Machine-learning estimates, not calculations

CuSe2 (010) grown on V3B4 (001)
functional: ML-predicted r2SCAN+rVV10
work of separation: 3.17 J/m2

Fd-3m HfMo2(110) on R-3m Bi4Se3(0001)
functional: ML-predicted r2SCAN+rVV10
work of separation: 3.06 J/m2

V3S (110) grown on AgI (110)
functional: ML-predicted r2SCAN+rVV10
remark: this method failed a lab check: work of separation
work of separation: 1.1 J/m2

P6/mmm TaB2(10-11) on Fm-3m Ir(111)
functional: ML-predicted r2SCAN+rVV10
work of separation: 4.08 J/m2

Pt6Si5 (001) grown on PrH2 (111)
functional: ML-predicted r2SCAN+rVV10
work of separation: 2.61 J/m2

I4/mmm TiAl3(001) on Fddd TiSi2(111)
functional: ML-predicted r2SCAN+rVV10
work of separation: 3.02 J/m2

SmRh (100) grown on Mo (110)
functional: ML-predicted r2SCAN+rVV10
work of separation: 4.48 J/m2

Sm2O2S (01-11) grown on RbErS2 (10-11)
functional: ML-predicted r2SCAN+rVV10
work of separation: 0.8 J/m2

HfB2 (10-11) grown on GaF3 (10-14)
functional: ML-predicted r2SCAN+rVV10
remark: this method failed a lab check: work of separation
work of separation: 1.84 J/m2

monoclinic HfO2 (11-1) grown on TiS3 (001)
functional: ML-predicted r2SCAN+rVV10
work of separation: 0.33 J/m2

LaTe (100) grown on ErMg (100)
functional: ML-predicted r2SCAN+rVV10
work of separation: 1.32 J/m2

DyH2 (111) grown on LaCuO2 (11-20)
functional: ML-predicted r2SCAN+rVV10
remark: this method failed a lab check: work of separation
work of separation: 1.02 J/m2

PrCd (110) grown on ZrIr3 (111)
functional: ML-predicted r2SCAN+rVV10
work of separation: 3.37 J/m2

SrMg (110) grown on Ge (100)
functional: ML-predicted r2SCAN+rVV10
remark: this method failed a lab check: work of separation
work of separation: 2.12 J/m2

P6422 TaSi2(0001) on P41212 SiO2(101)
functional: ML-predicted r2SCAN+rVV10
remark: this method failed a lab check: work of separation
work of separation: 2.48 J/m2

BaSrTi2O6 (110) [perovskite (100)] grown on La4Ti3O12 (10-14)
functional: ML-predicted r2SCAN+rVV10
work of separation: 1.49 J/m2